formula & space group & system & theory & remark & result \\
\hline
Rb3Pt2S4 & Cmcm & - & ML-r2SCAN+rVV10 & - & estimated energy band gap 0.00 eV \\
amorphous Fe52Te48 oxide & - & - & ML-r2SCAN & a learned potential made the glass & static relative permittivity ε$_r$ 18.2 \\
Ti$_5$Sn$_3$ contact on InAlAs$_2$(110) & - & - & ML-r2SCAN & - & areal energy density of the interface 0.17 J m-2 \\
TaCu$_2$AsPd$_6$ & I$\bar{4}$m2, No. 119 & - & ML-HSE06 & - & estimated energy band gap 0.00 eV \\
Ag$_2$CuRhCl$_6$ & P1, No. 1 & - & ML-HSE06 & - & estimated energy band gap 2.21 eV \\
InAsP (P fraction 0.5625)/In$_{0.0625}$Al$_{0.25}$Ga$_{0.6875}$As$_{0.1875}$Sb$_{0.8125}$ heterojunction, (110) orientation, at the in-plane lattice constant of Cd$_{0.875}$Mg$_{0.125}$Se & - & - & ML-HSE06+SOC & this method failed a lab check & conduction band lineup (In$_{0.0625}$Al$_{0.25}$Ga$_{0.6875}$As$_{0.1875}$Sb$_{0.8125}$ measured from InAs$_{0.4375}$P$_{0.5625}$) 0.75 eV \\
CuIr$_3$As$_2$ & P2$_1$/m, No. 11 & - & ML-r2SCAN & - & G 66 GPa \\
cobalt aluminide (110) on an aluminum fluoride (10$\bar{1}$0) substrate & - & - & ML-r2SCAN+rVV10 with HSE06 band edges & - & n-type Schottky barrier 2.80 eV \\
strontium metavanadate (SrV$_2$O$_6$) & C2/m, No. 12 & (20$\bar{1}$) slab, from the bulk band edges & ML-HSE06 & - & ionization potential 9.75 eV \\
Ca4CdSe5 & R-3m & (0001) surface, from the bulk band edges & ML-r2SCAN+rVV10 & - & ionization potential 5.55 eV \\
titanium disilicide (001) [Cmcm]/magnesium cyanamide (01$\bar{1}$2) [R$\bar{3}$m] interface & - & - & ML-r2SCAN+rVV10 & this method failed a lab check & work of separation 0.59 J m-2 \\
NaTa$_3$N$_5$ & Cmcm, No. 63 & (023) slab & ML-r2SCAN & - & work function 3.11 eV \\